Source of all values: a machine-learned model estimating the named method's output, not calculations or measurements. Some random noise has been added.

We report the ML-predicted HSE06 binding energy (neutral pair relative to its separate neutral parts, positive if bound) for Mn at a site normally held by Hf directly beside an extra Na atom between lattice sites in monoclinic HfO2 as 5.6 eV.
The ML-predicted HSE06 result for the complex binding energy (sum of the two neutral formation energies minus that of the neutral pair) of a single Co interstitial and an interstitial Na atom side by side in bixbyite In2O3 is 0.25 eV.
Method: ML-predicted HSE06; property: neutral binding energy (referenced to the two isolated neutral defects, positive if pairing is favoured); structure: the nearest-neighbour pair of one C atom in place of a host Zn atom and the Hf interstitial in ZnSe (F-43m); value: 4.1 eV.
With ML-predicted HSE06, the neutral-pair binding energy for the nearest-neighbour pair of a vacancy on the Ga sublattice and Co at a site normally held by Ga in wurtzite GaN is 1.5 eV.
The ML-predicted r2SCAN interface segregation energy (referenced to the dopant inside the semiconductor, negative if the best interface site attracts it) for the Ga-on-Si substitution at the interface of SiGe(001) with an overlayer of TiPdGe (remark: an idealized interface) is -0.57 eV.
Going by ML-predicted HSE06, the neutral-pair binding energy for the first-neighbour pair formed by the Co interstitial and Au substituting for Cd in zinc-blende CdTe should be 1.3 eV.
As for one Ta atom in place of a host Si atom directly beside Zr substituting for Si in silicon (remark: all defects neutral), the pair binding energy with ML-predicted HSE06 comes out at 2.7 eV.
Question: For O at an interstitial site at the junction of Au (fcc) and Si(111) (remark: an idealized interface), what is the dopant segregation energy in ML-predicted r2SCAN? Answer: about -0.49 eV.
For a defect pair in SiGe with the La-on-Si substitution next to a single vanadium atom replacing Ge, ML-predicted HSE06 gives the binding energy (energy released when two neutral defects form a neutral pair) as about 3.3 eV.
Property: relaxed separation work (lower of the values for leaving the impurity on the film or on the substrate); system: WB(112) (α-MoB structure) coated with NiAl(110), with an amount of O equivalent to 1/2 ML at the boundary (remark: this method has passed no lab check, and failed one on pairs that react); ML-predicted r2SCAN+rVV10 value: 1.2 J/m2.
